Surrogate-model predictions

estimated hybrid DFT (HSE06) predicts that As on O's site next to Be on In's site in bixbyite In2O3 [Ia-3] (remark: shallow levels aren't counted) has a transition level above valence band (+2/0) of 2.24 eV. estimated hybrid DFT (HSE06) predicts that B on Zr's site next to Cu on Zr's site in monoclinic ZrO2 [P21/c] (remark: shallow levels aren't counted) has a transition level above valence band (-2/-3) of 2.29 eV. ML-estimated hybrid DFT (HSE06) gives the Cl_S–S_i pair in molybdenite (MoS2) [P6_3/mmc] (remark: shallow levels aren't counted) a transition level above valence band (0/-1) of 1.04 eV. ML-estimated hybrid DFT (HSE06) predicts that the Cu_Al–V_Al pair in α-Al2O3 [R-3c] (remark: shallow levels aren't counted) has a transition level above valence band (-4/-5) of 4.98 eV. surrogate hybrid DFT (HSE06) predicts that the V_O–Fe_i pair in monoclinic HfO2 (remark: shallow levels aren't counted) has a transition level above valence band (-1/-2) of 5.27 eV. ML-hybrid DFT (HSE06) gives the Nb_Mg–Mg_i pair in B1 MgO (remark: shallow levels aren't counted) a transition level above valence band (+3/+2) of 4.14 eV. surrogate hybrid DFT (HSE06) predicts that the B_Ti–F_O pair in rutile TiO2 (remark: shallow levels aren't counted) has a transition level above valence band (0/-1) of 3.15 eV. ML-hybrid DFT (HSE06) predicts that the La_Zr–Sr_Zr pair in HfZrO4 [Pc] (an ordered alloy) (remark: shallow levels aren't counted) has a transition level above valence band (+2/+1) of 0.46 eV. ML-predicted hybrid DFT (HSE06) gives a pair made of Zn incorporated on the Al sublattice and vanadium in an interstitial position in w-AlN (remark: shallow levels aren't counted) a transition level above valence band (+2/+1) of 2.25 eV. ML-predicted hybrid DFT (HSE06) gives the Ca_Ga–W_Ga pair in monoclinic Ga2O3 (remark: shallow levels aren't counted) a transition level above valence band (+1/0) of 2.79 eV. ML-predicted hybrid DFT (HSE06) gives the Zn_W–Cl_i pair in 2H-WSe2 (remark: shallow levels aren't counted) a transition level above valence band (+1/0) of 0.07 eV. estimated hybrid DFT (HSE06) gives the Se_O–Na_i pair in quartz (SiO2) [P3_221] (remark: shallow levels aren't counted) a transition level above valence band (+3/+1) of 0.11 eV. estimated hybrid DFT (HSE06) predicts that the Hf_Sc–Hf_Sc pair in bixbyite Sc2O3 (remark: shallow levels aren't counted) has a transition level above valence band (-1/-2) of 5.51 eV. estimated hybrid DFT (HSE06) gives the Sb_C–Ni_i pair in 4H-SiC (remark: shallow levels aren't counted) a transition level above valence band (+2/+1) of 0.63 eV. surrogate hybrid DFT (HSE06) predicts that the In_Ge–Na_i pair in rutile GeO2 [P4_2/mnm] (remark: shallow levels aren't counted) has a transition level above valence band (+1/0) of 0.05 eV. ML-estimated hybrid DFT (HSE06) predicts that the Cd_Sn–Ti_Sn pair in rutile SnO2 (remark: shallow levels aren't counted) has a transition level above valence band (0/-1) of 0.98 eV. ML-hybrid DFT (HSE06) gives the Ge_Ga–Re_Ga pair in wurtzite GaN (remark: shallow levels aren't counted) a transition level above valence band (+3/+2) of 1.14 eV.